Surrogate-model predictions for known or invented materials:

We ran ML-r²SCAN on Y3Zn2Ta3O14 (space group R-3m, rhombohedral) and found that its predicted band gap with spin-orbit coupling is 3.52 eV.

When Y2ZnO4 (space group P42/ncm, tetragonal) is calculated with ML-HSE06, the predicted band gap with spin-orbit coupling is 3.87 eV.